* Co2Pd3O8 [C2/m]: ML-HSE estimated band gap 1.98 eV
* Cd3Se2S [Cc, no. 9], nitrogen substituting for sulfur (NS), Δμ at the growth limit of lowest defect ΔH_f: ML-r2SCAN+rVV10 with HSE06 band edges (remark: further charges may be stable) formation energy with Fermi level in mid gap 2.92 eV
* crystalline Ti3YC4 on amorphous Al2O3 with 4.5 O/nm² between them: ML-r²SCAN (remark: a learned potential made the glass; this method failed a lab check) effective work function 3.58 eV
* Ca-terminated CaZrO3(010)/Au(001) interface: ML-r2SCAN+rVV10 (remark: this method failed a lab check) work of separation 0.93 J/m²